## Ra2InNbO6 (space group Fm-3m)
ML-r²SCAN results
m* (hole polaron): 5.3 m_e

## zinc(II) sulfate (space group Cmcm)
ML-r²SCAN results
m* (hole polaron): 5.1 m_e